Q: What does ML-HSE give for AlMoO3 (space group P-31m, No. 162)?
A: The estimated band gap is 3.20 eV.